- Lu6HfS4 (C2/m): ML-r²SCAN formation enthalpy -1.48 eV per atom
- Ia-3 In2O3(110) on Pnma BaI2(100): ML-r2SCAN+rVV10 (remark: this method failed a lab check) work of separation W_sep 0.63 J/m^2
- Ag2 Ba1 O6 V2 (R-3m, no. 166): ML-r²SCAN me* 2.25 m₀
- Pt3Cu3Ge4 (Im-3m): ML-HSE predicted bandgap energy 0.00 eV
- O12 Te1 W3 (R-3, no. 148): ML-r2SCAN+U and HSE06 ε(0) 58.7
- Ca1 O6 Pd1 Se1 (P312, no. 149): ML-r²SCAN G 61 GPa
- Zr₀.₆₆Al₀.₃₄O₁.₀₉N₀.₄₉ glass: ML-r2SCAN with HSE06's shift (remark: a learned potential made the glass; this method failed a lab check) predicted Tauc gap 3.58 eV
- Hf9 O26 Pt3 Sn1 Sr1 (P1, no. 1): ML-r2SCAN+rVV10 G 90 GPa
- O6 Sb2 Ti1 Zn1 (Cm, no. 8): ML-r²SCAN ε(0) 22.6
- Cs1 O12 Sm1 V4 (0 1 0) surface (C2/c, no. 15), from the bulk band edges: ML-HSE (remark: 4f levels left out) VBM depth below vacuum 8.70 eV
- La₃Sc₂Ga₃O₁₂ garnet (1 0 0) surface: ML-r2SCAN+rVV10 VBM depth below vacuum 5.29 eV
- Br12 Rh1 S2 (P31m, no. 157): ML-r2SCAN+rVV10 predicted bandgap energy 0.00 eV